Estimates, from a fitted model

# ML-estimated band gap [eV]; ML-estimated volume per atom [Å³]; ML-estimated bulk modulus [GPa]; ML-estimated polycrystalline shear modulus [gigapascals]
HoPH2O5, 7.09, 10.11, 89, 42.1
C$_2$O$_2$KI, 3.22, 21.9, 12.9, 7.2
MnInGaS$_4$, 3.08, 23.2, 43.4, 20.3
Cs0.4K0.6TlO2, 2.31, 16.97, 79, 31.2
Ga$_{0.94}$In$_{0.06}$Se (P$\bar{6}$m2), 2.02, 24.6, 32.8, 18.5
Cs$_2$MgSb$_4$S$_8$, 2.07, 28.3, 22.3, 12.2
Ge3AsO5F, 3.71, 15.55, 27.3, 21.0
ZrHgN$_2$, 1.94, 14.68, 136, 51
Sn$_{0.97}$In$_{0.03}$Te, 0.24, 31.8, 37.3, 20.9
Na$_2$AuSeO$_4$F$_3$, 3.03, 14.59, 26.9, 13.4
Cs$_3$K$_2$HfGaF$_{12}$, 8.33, 18.79, 29.7, 14.4
LiCaSn$_{0.1}$Sb$_{0.9}$, 1.21, 24.6, 38.2, 30.2
BaTe$_{0.4}$Se$_{0.6}$, 3.25, 38.3, 37.1, 21.1
CdAg2GeSe4, 1.42, 25.8, 49.5, 14.5
K0.15Na0.85GaO2, 4.50, 13.47, 73, 33.7
Ba$_2$BiInTe$_5$, 1.18, 36.3, 31.7, 16.3